Estimated by a model fitted to DFT

At the ML-HSE06 hybrid DFT level, Ta<sub>Hf</sub>–Na<sub>i</sub> in monoclinic hafnium(IV) oxide (remark: shallow levels aren't counted) shows a transition level ε(+/0) measured from the VBM of 4.81 eV.
According to estimated HSE06 hybrid DFT, Ba<sub>Al</sub>–Hf<sub>Al</sub> in sapphire (aluminum(III) oxide) (remark: shallow levels aren't counted) has an acceptor ionization energy (0/-) of 7.21 eV.
According to ML-predicted HSE06 hybrid DFT, La<sub>Al</sub>–N<sub>i</sub> in wurtzite aluminium nitride (remark: shallow levels aren't counted) has a transition level ε(+/0) measured from the VBM of 2 eV.
According to ML-predicted HSE06 hybrid DFT, C<sub>O</sub>–Be<sub>i</sub> in sinoite (disilicon dinitride oxide) (remark: shallow levels aren't counted) has a transition level ε(+/0) measured from the VBM of 3.11 eV.